According to ML-DFT-r2SCAN, Ca2LaRu in #62 has a cohesive energy including spin-orbit coupling of 3.67 eV/atom.
According to ML-DFT-r2SCAN, MoGa2Se in #12 has a cohesive energy including spin-orbit coupling of 3.75 eV/atom.
At the ML-DFT-r2SCAN level, OAg9Sb2 in #123 shows a cohesive energy including spin-orbit coupling of 2.87 eV/atom.
According to ML-DFT-r2SCAN, Ca2IrSn4 in Amm2 has a cohesive energy including spin-orbit coupling of 3.79 eV/atom.
At the ML-DFT-r2SCAN level, IrCu5Ga6 in #65 shows a cohesive energy including spin-orbit coupling of 3.67 eV/atom.
According to ML-DFT-r2SCAN, Sn6RhTe2 in #189 has a cohesive energy including spin-orbit coupling of 3.24 eV/atom.
At the ML-r²SCAN+rVV10 level, NbSn3IrSe10 in #146 shows a cohesive energy including spin-orbit coupling of 3.75 eV/atom.
At the ML-DFT-r2SCAN level, Sr2Au3Ag4Ga in #115 shows a cohesive energy including spin-orbit coupling of 3.23 eV/atom.
According to ML-r²SCAN+rVV10, C6H14Cl6Se2Pt in #166 has a cohesive energy including spin-orbit coupling of 3.70 eV/atom.
At the ML-r²SCAN+rVV10 level, La4Sb2AsO in #36 shows a cohesive energy including spin-orbit coupling of 5.42 eV/atom.
At the ML-DFT-r2SCAN level, YIr4Si4 in #137 shows a cohesive energy including spin-orbit coupling of 6.26 eV/atom.
According to ML-DFT-r2SCAN, Lu2Cu2Au15 in #166 has a cohesive energy including spin-orbit coupling of 3.95 eV/atom.
According to ML-r²SCAN+rVV10, NaH4F in #1 has a cohesive energy including spin-orbit coupling of 2.75 eV/atom.
According to ML-DFT-r2SCAN, GdTa2Ti2Bi3O15 in #163 has a cohesive energy including spin-orbit coupling of 5.92 eV/atom.
At the ML-DFT-r2SCAN level, Sr3Al2Sn3 in Cmcm shows a cohesive energy including spin-orbit coupling of 3.25 eV/atom.
At the ML-DFT-r2SCAN level, Y2ZnTl5 in Cmcm shows a cohesive energy including spin-orbit coupling of 2.50 eV/atom.
At the ML-DFT-r2SCAN level, BaMg8ScIn6Ag3 in R-3 shows a cohesive energy including spin-orbit coupling of 2.44 eV/atom.
At the ML-DFT-r2SCAN level, HfGeRu2 in #225 shows a cohesive energy including spin-orbit coupling of 6.24 eV/atom.
At the ML-DFT-r2SCAN level, ScCo4Ga2 in #166 shows a cohesive energy including spin-orbit coupling of 4.23 eV/atom.
At the ML-DFT-r2SCAN level, Hf2RuPdSn2 in #122 shows a cohesive energy including spin-orbit coupling of 5.43 eV/atom.
According to ML-r²SCAN+rVV10, BaScAuTe2Se in Cmcm has a cohesive energy including spin-orbit coupling of 4.31 eV/atom.
According to ML-DFT-r2SCAN, MgSc2ZrO6 in #5 has a cohesive energy including spin-orbit coupling of 6.84 eV/atom.
According to ML-DFT-r2SCAN, MgZr18Zn3Pd6C3N9 in #156 has a cohesive energy including spin-orbit coupling of 6.18 eV/atom.
At the ML-DFT-r2SCAN level, YScPdAu in #216 shows a cohesive energy including spin-orbit coupling of 4.83 eV/atom.